Estimated by a model fitted to DFT

film of cubic YZn(110) on tetragonal SrCu2O2(100) / ML-r²SCAN+rVV10 (remark: this method failed a lab check: work of separation) / work of separation (WoS) 2.04 J/m2
Ce(111) deposited on Si2N2O(010) (sinoite type) / ML-r²SCAN+rVV10 (remark: this method failed its lab check) / interfacial cleavage energy 2.7 J/m2
film of orthorhombic Ti6Ge5(010) on δ-Ni2Si(001) / ML-r²SCAN+rVV10 / work of separation (WoS) 3.32 J/m2
Fm-3m La(100) on I4/mcm Nb5Ge3(110) / ML-r²SCAN+rVV10 / work of separation (WoS) 2.79 J/m2
film of TiSi2(001) [Fddd] on rhombohedral Bi2Se3(0001) / ML-r²SCAN+rVV10 (remark: this method failed a lab check: work of separation) / work of separation (WoS) 0.79 J/m2
film of tetragonal NbAs(001) on rock-salt HgPo(110) / ML-r²SCAN+rVV10 / work of separation (WoS) 2.62 J/m2
film of orthorhombic FeB(110) on hexagonal TaB2(10-11) / ML-r²SCAN+rVV10 / work of separation (WoS) 3.6 J/m2
Co(0001) deposited on TiAl-ended Ti3AlC(111) (antiperovskite type) / ML-r²SCAN+rVV10 (remark: this method has passed no lab check, and failed one on pairs that react) / interfacial cleavage energy 4.65 J/m2
film of orthorhombic Pd2B(010) on CsCl-type TbZn(100) / ML-r²SCAN+rVV10 / work of separation (WoS) 3.38 J/m2
Pb(001) deposited on YB2(10−11) (aluminium diboride type) / ML-r²SCAN+rVV10 (remark: this method has passed no lab check, and failed one on pairs that react) / interfacial cleavage energy 1.43 J/m2
Al(001) deposited on HfSi(210) (FeB type) / ML-r²SCAN+rVV10 (remark: this method has passed no lab check, and failed one on pairs that react) / interfacial cleavage energy 2.33 J/m2
film of tetragonal SrGa4(112) on CsCl-type YbIn(110) / ML-r²SCAN+rVV10 / work of separation (WoS) 1.57 J/m2
Li(110) deposited on Nb2O5(111) (B-type pentoxide type) / ML-r²SCAN+rVV10 (remark: this method failed a lab check: a work of adhesion's change between two substrates) / interfacial cleavage energy 2.18 J/m2
film of tetragonal BaSrTi2O6(100) [perovskite (110)] on tetragonal Cu2WS4(001) / ML-r²SCAN+rVV10 / work of separation (WoS) 0.34 J/m2
film of cubic BaSnO3(110) on rhombohedral Ba3W2O9(01-12) / ML-r²SCAN+rVV10 / work of separation (WoS) 1.12 J/m2
film of cubic SrTl(110) on tetragonal CoPt(001) / ML-r²SCAN+rVV10 / work of separation (WoS) 2.59 J/m2